monoclinic CoGeMoSe6 in P21/c, monoclinic by ML-r2SCAN => ρ0λ along the best axis 41 ×10⁻¹⁶ Ω m²
tetragonal Ca3Ge4Sc in P4/mmm, tetragonal by ML-r2SCAN => ρ0λ along the best axis 12 ×10⁻¹⁶ Ω m²
tetragonal LaNRh2Sn2 in I4/mmm, tetragonal by ML-r2SCAN => ρ0λ along the best axis 17 ×10⁻¹⁶ Ω m²
tetragonal GaMn2Pt9 in P4/mmm, tetragonal by ML-r2SCAN => ρ0λ along the best axis 10 ×10⁻¹⁶ Ω m²
Sc2TiCo3 in P4/mmm by ML-r2SCAN => ρ0λ along the best axis 13 ×10⁻¹⁶ Ω m²
monoclinic Hf3N20Nb10Sc5Zr2 in P2/m, monoclinic by ML-r2SCAN => ρ0λ along the best axis 10 ×10⁻¹⁶ Ω m²
Cu4Ni4Au in I4/mmm by ML-r2SCAN => ρ0λ along the best axis 9 ×10⁻¹⁶ Ω m²
orthorhombic Al16GaIn7La12 in Cmmm, orthorhombic by ML-r2SCAN => ρ0λ along the best axis 30 ×10⁻¹⁶ Ω m²
triclinic CGa2 in P-1, triclinic by ML-r2SCAN => ρ0λ along the best axis 16 ×10⁻¹⁶ Ω m²
monoclinic AgInSc in Cm, monoclinic by ML-r2SCAN => ρ0λ along the best axis 13 ×10⁻¹⁶ Ω m²
CrMn9Si2 in P4/mmm by ML-r2SCAN => ρ0λ along the best axis 13 ×10⁻¹⁶ Ω m²
monoclinic Sb5Sc6Te in C2/m, monoclinic by ML-r2SCAN+rVV10 => ρ0λ along the best axis 32 ×10⁻¹⁶ Ω m²